ML-r2SCAN meta-GGA gives largely disordered Cd3Be on ZrO2 (remark: a learned potential made the glass) a work of separation W_sep without relaxation of 1.51 J m-2. ML-r2SCAN meta-GGA gives Al4AsZn2 [P4/mmm] a shear modulus μ of 28.5 GPa. ML-r2SCAN+rVV10 predicts that glassy GeAsSe (atomic ratio Ge:As:Se = 33:40:27) (remark: a learned potential made the glass) has a formation energy E_f of -0.01 eV atom⁻¹. ML-r2SCAN+rVV10 gives Sc(0001) on B-ended ReB2(0001) (rhenium diboride structure) (remark: this method failed a lab check) a W_sep of 4.82 J m-2. ML-HSE06 hybrid DFT gives Bi4I21Mg3Sb3 [R32] an estimated E_gap of 2.15 eV. ML-r2SCANh predicts that Ca4O5Rh [I4] (remark: without LO-TO splitting) has a maximum zone-center phonon frequency (no LO-TO splitting) of 510 1/cm. ML-r2SCAN+rVV10 gives glassy SiC4.167N0.389 (2.835 g/cc) (remark: a learned potential made the glass) a formation energy E_f of 0.40 eV atom⁻¹. ML-RPBE predicts that a (130) slab of CdGdIn2 [Cmcm] has a H adsorption energy (RPBE) of 0.00 eV. ML-r2SCAN+rVV10 gives Br4K6Te [P2_1/m] (remark: without LO-TO splitting) a maximum zone-center phonon frequency (no LO-TO splitting) of 160 1/cm. ML-r2SCAN+rVV10 with HSE06 band edges gives monolayer MoTe2 on Ag(110) (remark: this method failed a lab check) an electron barrier height of 0.40 eV. ML-r2SCAN with HSE06 band edges predicts that interstitial F in Sr3Al2F12 [Pnnm] (remark: further charges may be stable) has a (+/0) level relative to the valence band maximum of 1.05 eV. ML-r2SCAN meta-GGA gives Au2BaPt3 [P6/mmm] an estimated E_gap of 0.00 eV.